Estimated by a model fitted to DFT

formula	theory	remark	ideal work of separation [J m-2]
monoclinic MoO2(100)/α-BiTaO4(010) interface	ML-r²SCAN+rVV10	this method failed a lab check: work of separation	1.29
PuBr3-type DyCl3(001)/rhombohedral Ba2BiSbO6(01-12) interface	ML-r²SCAN+rVV10	-	0.33
Ga(010) on LiCl(110) (rock salt structure)	ML-r²SCAN+rVV10	this method failed a lab check: a work of adhesion's change between two substrates	0.29
I4/mmm MoSi2(001) on F-43m ZrCoBi(110)	ML-r²SCAN+rVV10	this method failed a lab check: work of separation	2.68
P6/mmm NbB2(0001) on I4/m Ta4N5(100)	ML-r²SCAN+rVV10	-	3.86
P63mc BeO(10-10) on Ibam Ba2ZnBi2(110)	ML-r²SCAN+rVV10	-	0.55
Pm-3n Nb3Ge(100) on Pnma SrCO3(101)	ML-r²SCAN+rVV10	this method failed a lab check: work of separation	1.36
cubic Li2Te(111)/β-ZrMo2O8(20-1) interface	ML-r²SCAN+rVV10	-	0.7
monoclinic MoO2(10-1)/orthorhombic Ta5B6(010) interface	ML-r²SCAN+rVV10	-	2.62
tetragonal FePt(001)/tetragonal Mo2B(211) interface	ML-r²SCAN+rVV10	-	5.08
Fm-3m Ir(110) on C2/c BiO2(100)	ML-r²SCAN+rVV10	this method failed a lab check: work of separation	2.25
hexagonal ZrB2(11-20)/tetragonal NbPd3(001) interface	ML-r²SCAN+rVV10	-	4.77
tetragonal Bi2O2Se(103)/half-Heusler LiZnP(110) interface	ML-r²SCAN+rVV10	-	0.76
hexagonal WSe2(0001)/cubic ZrO2(111) interface	ML-r²SCAN+rVV10	-	0.36
cubic Nb3Ge(100)/hexagonal Mg(10-10) interface	ML-r²SCAN+rVV10	-	2.47
P4/mcc TaTe4(100) on Fm-3m Pd(111)	ML-r²SCAN+rVV10	-	1.74
tetragonal ZrH2(101)/NaCl-type NdTe(100) interface	ML-r²SCAN+rVV10	-	1.13
bcc Ra(110)/β-NaN3(11-20) interface	ML-r²SCAN+rVV10	this method failed a lab check: work of separation	0.53
A15 Nb3Au(100)/cubic Ca(110) interface	ML-r²SCAN+rVV10	-	2.2
tetragonal ZnF2(100)/scheelite-type CaZnF4(101) interface	ML-r²SCAN+rVV10	-	0.72
orthorhombic LaScO3(001)/orthorhombic KO(110) interface	ML-r²SCAN+rVV10	-	0.81
cubic NiMnSb(111)/tetragonal CoPt(001) interface	ML-r²SCAN+rVV10	-	4.07
hexagonal Ru2B3(10-10)/fcc Cu(110) interface	ML-r²SCAN+rVV10	-	3.5
pyrochlore Bi2Ru2O7(100)/tetragonal XeIF7(001) interface	ML-r²SCAN+rVV10	this method failed a lab check: work of separation	0.65
rock-salt MgO(100)/tetragonal MnO2(110) interface	ML-r²SCAN+rVV10	-	1.23
tetragonal TiSb2(101)/hexagonal Ta3AlC2(0001) interface	ML-r²SCAN+rVV10	-	3.37
tetragonal Mo3B2(110)/cubic Nb3Sn(110) interface	ML-r²SCAN+rVV10	-	6.1
cubic TaN(100)/MAX-phase Zr2InN(0001) interface	ML-r²SCAN+rVV10	-	3.09
tetragonal Sr2Nb5O9(001)/WC-type ZrTe(10-10) interface	ML-r²SCAN+rVV10	-	1.11
P63/mmc Hf(10-10) on P4/mmm MnIr(112)	ML-r²SCAN+rVV10	-	4.61
hexagonal PtSb(10-10)/rhombohedral PtTe(0001) interface	ML-r²SCAN+rVV10	-	0.54
hexagonal Co(10-10)/monoclinic Hf2Te(001) interface	ML-r²SCAN+rVV10	-	2.09